Task: estimate the ML-r²SCAN result for Hg3Zr5 in #123.
Answer: ρλ along the worst axis 37.9 ×10⁻¹⁶ Ω m²

Task: estimate the ML-r²SCAN result for Pt18Zn15AlHf2 in #123.
Answer: ρλ along the worst axis 25.8 ×10⁻¹⁶ Ω m²